Machine-learning estimates, not calculations

Q: What does estimated HSE06 give for the C_N-Cl_i complex in sinoite (Si2N2O)?
A: The complex binding energy for total charge -2 is -0.29 eV.

Task: estimate the surrogate HSE06 result for Fe substituting for B beside Cl replacing a N atom in BN (F-43m).
Answer: binding energy of the 0 complex 2.38 eV